Ta2Cu2O7 in C2/m by ML-DD-r²SCANH with spin-orbit coupling -> bandgap difference (lowest direct − fundamental, DD-r2SCANH) 0.077 eV